At the ML-r2SCAN level, triclinic Ag5Cu2Zn2 [P-1, #2] shows a net moment of 0.000 μB/atom.

At the ML-r2SCAN+U and HSE06 level, tetragonal ErCrO4 [I4122, #98] shows a largest harvesting figure of 0.28 GPa.

At the ML-r2SCAN+rVV10 level, monoclinic ZnSnSbAs [Cc, #9] shows a minimum lattice thermal conductivity of 0.534 W/(m K).

According to ML-r2SCAN, orthorhombic Rb2AgVSe4 [Fddd, #70] has a r2SCAN gap without the coupling of 1.27 eV.

According to ML-r2SCAN, triclinic Ca10AlGe8TaSi10O50 [P-1, #2] has an estimated band gap with spin-orbit coupling of 4.69 eV.

According to ML-r2SCAN, tetragonal MoV2N3 [I4/mcm, #140] has a lead of parallel spins over the best other order of -81 meV per magnetic atom.

According to ML-r2SCAN, monoclinic Ca6AtIN3Cl [C2/c, #15] has a formation energy with spin-orbit coupling of -1.44 eV/atom.

According to ML-r2SCAN with HSE06 band edges, an As self-interstitial in cubic Zr3Pa3As5N4 [I-43d, #220] (remark: further charges may be stable) has a transition level below conduction band (+1/0) of 0.15 eV.